Estimates for ideal, clean interfaces

Crystal	Functional	Remark	Interfacial work of separation [J/m²]
Al(001) on MgF2(101) (rutile structure)	ML-estimated r2SCAN+rVV10	this method failed a lab check: a work of adhesion's change between two substrates	0.34
LaCuO3(01-12)/Nb3Te(111) stack	ML-estimated r2SCAN+rVV10	-	6.59
Sb2Te(0001)/PtSe2(0001) stack	ML-estimated r2SCAN+rVV10	-	0.33
Pbcn W2C(010) on Fm-3m Li3Sb(111)	ML-estimated r2SCAN+rVV10	this method failed a lab check: work of separation	2.08